ML estimates for materials that may not exist:

With ML-r2SCAN, we obtain for CaHf2O5(110) (C2/c, no. 15) (from the bulk band edges) an ionization potential (IP) of 6.73 eV.
With ML-HSE06, we obtain for cubic perovskite rubidium tantalate(110) (from the bulk band edges) an ionization potential (IP) of 7.37 eV.
Calculations on AgLiO8Re2(110) (I-4, no. 82) (from the bulk band edges) with ML-r2SCAN yield an ionization potential (IP) of 7.64 eV.
Calculations on orthorhombic neodymium(III) sulfide(130) (from the bulk band edges) with ML-HSE06 (remark: 4f levels left out) yield an ionization potential (IP) of 5.47 eV.
Calculations on BiO6ReZn(011) (P2_12_12, no. 18) (from the bulk band edges) with ML-HSE06 yield an ionization potential (IP) of 7.54 eV.
With ML-r2SCAN+rVV10, we obtain for ordered Ga0.5Al0.5As(112) (P-4m2, no. 115) (from the bulk band edges) an ionization potential (IP) of 5.39 eV.
With ML-HSE06, we obtain for CuNb2O7Sr(100) (Pnma, no. 62) (from the bulk band edges) an ionization potential (IP) of 7.21 eV.
Calculations on the (01-11) surface of La3Ga2AlO9 (P-3m1) (from the bulk band edges) with ML-r2SCAN yield an ionization potential (IP) of 5.92 eV.
With ML-HSE06, we obtain for silver tellurite(010) (Cmc2_1, no. 36) (from the bulk band edges) an ionization potential (IP) of 6.34 eV.
With ML-HSE06, we obtain for La2O15W4(010) (P-1, no. 2) (from the bulk band edges) an ionization potential (IP) of 8.61 eV.
Calculations on the (11-2) surface of ZnTe2O5 (C2/c) (from the bulk band edges) with ML-HSE06 yield an ionization potential (IP) of 6.76 eV.
Calculations on C7H6AgF3I4O3S(100) (P2_1, no. 4) (from the bulk band edges) with ML-HSE06 yield an ionization potential (IP) of 6.05 eV.
Calculations on the (101) surface of CrVWO6 (P-421m) (from the bulk band edges) with ML-r2SCAN yield an ionization potential (IP) of 5.48 eV.
With ML-HSE06, we obtain for NaP2S6V(010) (P2/c, no. 13) (from the bulk band edges) an ionization potential (IP) of 6.65 eV.
With ML-HSE06, we obtain for InRbS2(10-14) (R-3m, no. 166) (from the bulk band edges) an ionization potential (IP) of 5.33 eV.
Calculations on the (10-1) surface of Sr2Bi2O2Se3 (C2/m) (from the bulk band edges) with ML-r2SCAN yield an ionization potential (IP) of 4.73 eV.
With ML-r2SCAN, we obtain for scandium tantalate(110) (I4_1md, no. 109) (from the bulk band edges) an ionization potential (IP) of 7.80 eV.
Calculations on the (114) surface of Sr3Cu2O5 (Immm) (from the bulk band edges) with ML-r2SCAN yield an ionization potential (IP) of 4.05 eV.
With ML-HSE06, we obtain for the (3-1-21) surface of La3BiO6 (R-3) (from the bulk band edges) an ionization potential (IP) of 4.16 eV.
Calculations on S6Se2Sn(20-1) (C2/m, no. 12) (from the bulk band edges) with ML-HSE06 yield an ionization potential (IP) of 6.31 eV.
Calculations on Al2Ba3O8Zr(10-11) (P-3m1, no. 164) (from the bulk band edges) with ML-r2SCAN yield an ionization potential (IP) of 4.34 eV.
With ML-r2SCAN+rVV10, we obtain for AlBa2LaTe5(100) (Cmc2_1, no. 36) (from the bulk band edges) an ionization potential (IP) of 4.72 eV.
With ML-HSE06, we obtain for the (001) surface of SrCuV2O7 (Pnma) (from the bulk band edges) an ionization potential (IP) of 7.96 eV.
With ML-r2SCAN+rVV10, we obtain for PRbS4Sn(110) (Pna2_1, no. 33) (from the bulk band edges) an ionization potential (IP) of 5.01 eV.